# A fitted model's guesses for possibly hypothetical materials (not simulated directly)

BaMo2O4(AsO4)2 (P21/c), (010) surface by ML-r2SCAN+rVV10 => VBM depth below vacuum 7.91 eV
AcLaTaSb2ClO8 (1 0 -1) surface (Cc) by ML-r2SCAN => VBM depth below vacuum 5.71 eV
RbP (P212121), (101) surface by ML-r2SCAN+rVV10 => VBM depth below vacuum 1.66 eV
LiCaBO3 (1 0 0) surface (Pbca) by ML-r2SCAN => VBM depth below vacuum 5.62 eV
Ba2As6O11 (0001) surface (R-3m) by ML-r2SCAN => VBM depth below vacuum 5.02 eV
ErTmS2O (Pnma), (102) surface by ML-r2SCAN+U+rVV10 (remark: 4f levels left out) => VBM depth below vacuum 5.78 eV
Ba2Nb2O7 (0 0 1) surface (Cmcm) by ML-r2SCAN+rVV10 => VBM depth below vacuum 6.10 eV
SrNiF4 (0 1 0) surface (Cmc21) by ML-r2SCAN+U => VBM depth below vacuum 7.39 eV
Ag6SeSF2 (1 0 0) surface (P1) by ML-r2SCAN => VBM depth below vacuum 5.75 eV
Na2ZnTiO4 (2 1 1) surface (I-4) by ML-r2SCAN => VBM depth below vacuum 5.02 eV
WO3 (1 1 0) surface (C2/c) by ML-r2SCAN => VBM depth below vacuum 8.59 eV
CsY3Cu2Te6 (1 0 0) surface (C2/m) by ML-r2SCAN => VBM depth below vacuum 4.25 eV